Surrogate-model predictions

compound & theory & ideal work of separation (W$_{sep}$) [J m⁻²] \\
\hline
Re(0001) [P6$_{3}$/mmc] covered by PdHg(101) [P4/mmm] & surrogate r2SCAN+rVV10 & 3.19 \\